According to ML-r2SCAN+U, GeIn2ZrF8 (space group P63) has a hole effective mass of 2.11 m₀.
According to ML-r2SCAN+rVV10, averaged at 300 K, Cd2 In1 Li4 S8 V1 (space group No. 3) has an avg. mh* of 1.86 m₀.
According to ML-r2SCAN+rVV10, C14H15FO2S (space group P-1) has a hole effective mass of 10.6 m₀.
At the ML-r2SCAN level, Co2 Mn1 Na2 O6 (space group No. 12) shows a hole effective mass of 5.7 m₀.
At the ML-r2SCAN+U level, KYMoF6 (space group P42nm) shows a hole effective mass of 16.4 m₀.
According to ML-r2SCAN+rVV10, Ba8Bi4OF2 (space group I4/mmm) has a hole effective mass of 0.33 m₀.
According to ML-r2SCAN, Ag1 K1 O2 Zn1 (space group No. 119) has a hole effective mass of 1.48 m₀.
According to ML-r2SCAN+rVV10, As1 Ge16 H21 O1 Se1 (space group No. 2) has a hole effective mass of 2.33 m₀.
At the ML-HSE06 with spin-orbit coupling where it matters, averaged at 300 K, over all directions level, Hg1 In2 O4 (space group No. 227) (carriers: holes) shows an average hole effective mass (HSE06) of 2.51 m₀.
At the ML-r2SCAN+rVV10 level, MoO2(HPO4)·H2O (space group No. 11) shows a hole effective mass of 5.9 m₀.
At the ML-r2SCAN level, apatite-type barium arsenate chloride shows a hole effective mass of 8.9 m₀.
At the ML-r2SCAN+rVV10 level, Cs6Tl3Fe2As2Br4 (space group P21/c) shows a hole effective mass of 5.1 m₀.